Estimated by a model fitted to DFT

Crystal & Theory & Remark & Work of separation [J/m²] \\
\hline
Fm-3m KF(100) on C2/c SrSiO3(100) & ML-predicted r²SCAN+rVV10 & - & 0.5 \\
film of LaTe(100) on HfPdSn(100) & ML-predicted r²SCAN+rVV10 & this method failed a lab check: work of separation & 1.8 \\
LaCrO3(100) [Pnma]/MgAl2O4(110) [Fd-3m] & ML-predicted r²SCAN+rVV10 & - & 2.9 \\
I4/mmm Pa(110) on Aem2 Bi2TeO5(100) & ML-predicted r²SCAN+rVV10 & this method failed a lab check: work of separation & 4.8 \\
Nb$_2$O$_5$(100) covered by Cu(001) & ML-predicted r²SCAN+rVV10 & this method failed a lab check: a work of adhesion's change between two substrates & 1.1 \\
film of LaH$_2$(111) on In$_4$Sn$_3$O$_{12}$(001) & ML-predicted r²SCAN+rVV10 & this method failed a lab check: work of separation & 2.8 \\
film of HfSiS(001) on ZnSe(100) & ML-predicted r²SCAN+rVV10 & this method failed a lab check: work of separation & 0.3 \\
film of ErMg(100) on TiAlN$_2$(110) [rock salt (100)] & ML-predicted r²SCAN+rVV10 & - & 2.1 \\
film of ZrGe$_2$(010) on NbIr(100) & ML-predicted r²SCAN+rVV10 & - & 4.4 \\
W$_2$B(101) covered by La(111) & ML-predicted r²SCAN+rVV10 & this method has passed no lab check, and failed one on pairs that react & 3.4 \\
film of TaN(11$\bar{2}$0) [P$\bar{6}$m2] on NiB(110) & ML-predicted r²SCAN+rVV10 & - & 3.7 \\
film of Ti$_5$Si$_4$(001) on SrNb$_4$O$_6$(001) & ML-predicted r²SCAN+rVV10 & - & 1.8 \\
film of Hf$_5$Si$_3$(10$\bar{1}$0) on Si(110) & ML-predicted r²SCAN+rVV10 & this method failed a lab check: work of separation & 3.7 \\
film of Zr$_5$Te$_4$(100) on CaAg(001) & ML-predicted r²SCAN+rVV10 & - & 0.9 \\
film of Ir$_3$Si(101) on NbBO$_4$(110) & ML-predicted r²SCAN+rVV10 & this method failed a lab check: work of separation & 1.8 \\
film of NiSi$_2$(110) on ScVO$_4$(101) & ML-predicted r²SCAN+rVV10 & this method failed a lab check: work of separation & 0.6 \\